ML estimates for real and hypothetical materials:

ML-r2SCAN+rVV10 with HSE06 band edges run on Ca2N/SnS monolayer junction (remark: this method failed a lab check) finished: n-type barrier height = 0.87 eV
ML-r2SCAN+rVV10 run on amorphous Ge20Te56Se24 (remark: a learned potential made the glass) finished: volumetric mass density = 5.09 g/cm^3